# Properties predicted by machine learning for possibly hypothetical materials

BaFe7As5Se6O15 (P-1); ML-r2SCAN+U; largest spin moment within a sphere: 3.61 μB
ErF₆Mo (P312, no. 149); ML-r2SCAN+U; distance to the next valence band of its spin: 0.007 eV
Ac₂CeCs₂S₆ (C2/m, no. 12); ML-DFT-r2SCAN; electron polaron mass: 10.0 m_e
Ni₄PtSn₃Y₂ (P4̄m2, no. 115); ML-DFT-r2SCAN; reflectance (450 nm): 43.3 %